A fitted model's guesses for real and hypothetical materials.

ML-DFT-r2SCAN run on CaPdScO4 [C2/c] finished: clamped-ion dielectric permittivity ε(∞) = 5.65
ML-DFT-r2SCAN run on Y₁₂Co₆Au [Im3̄, cubic] finished: formation energy per atom = -0.14 eV per atom
an ML model of a learned potential run on glassy Si₁₅.₃Mg₁₃.₇Sc₈.₉Y₂.₄O₅₆N₃.₆ finished: ρ_mass = 3.13 g/cm3
ML-HSE06+SOC run on In0.4375Ga0.5625Sb/In0.1875Al0.8125As0.1875Sb0.8125 on InAs0.6875Sb0.3125(001) (remark: this method failed a lab check) finished: conduction band lineup (In₀.₁₈₇₅Al₀.₈₁₂₅As₀.₁₈₇₅Sb₀.₈₁₂₅ measured from In₀.₄₃₇₅Ga₀.₅₆₂₅Sb) = 0.63 eV
ML-DFT-r2SCAN run on Cr3PdN [P-4m2], (112) surface finished: surface energy = 1.96 J m-2
ML-DFT-r2SCAN run on K₇SrGd₂B₁₅O₃₀ [R32, rhombohedral] finished: shear modulus = 18.4 GPa
ML-DFT-r2SCAN run on MgGa₂TiO₆(110) slab [Imma, orthorhombic] finished: surface energy = 1.05 J m-2
ML-DFT-r2SCAN run on ordered Mg₀.₅Zn₀.₅O [P6̄m2, hexagonal] (remark: without LO-TO splitting) finished: highest Γ-point phonon frequency = 587 1/cm
ML-DFT-r2SCAN run on LuCa3Ti3F21 [C2/c] (remark: without LO-TO splitting) finished: highest Γ-point phonon frequency = 670 1/cm
an ML model of the study of a defect (r²SCAN+rVV10, against HSE06's band edges) run on Cu2InAlTe4 [I-4], Ru on Cu's site (remark: further charges may be stable) finished: energy of formation of the defect with the Fermi energy at the gap centre, in the growth limit that favours it = 2.50 eV
ML-DFT-r2SCAN run on Pb₃₁MnO₃₂ [Fmm2, orthorhombic] finished: shear modulus = 17.7 GPa
ML-r²SCAN+rVV10 run on Sn₄GeTe₅Se₅ [R3̄m, rhombohedral] finished: predicted E_gap = 0.00 eV
ML-r²SCAN with HSE06 band edges run on KBa₂ReN₄ [P2₁, monoclinic], Fe(Re) center (remark: further charges may be stable) finished: (-/0) thermodynamic transition level above the valence band edge = 1.81 eV
ML-r²SCAN+rVV10 run on Sr₄AsPPb₂Se₁₀ [C2/m, monoclinic] finished: predicted E_gap = 0.99 eV
ML-r²SCAN+rVV10 run on Fm-3m BaF2(110) on I4/mmm Ca4As2O(001) (remark: this method failed a lab check) finished: work of separation per unit area = 0.73 J m-2
ML-r²SCAN+rVV10 with HSE06 band edges run on cubic SrF₂ (110)/tetragonal SnO (001) heterostructure finished: valence band lineup (SrF₂ measured from SnO) = -4.48 eV